A fitted model's guesses.

| Formula | Symmetry | Theory | Elastic constant (C66) [GPa] |
|---|---|---|---|
| Mg6AlBi6O18 | P-1 | ML-r2SCAN+rVV10 | 57.2 |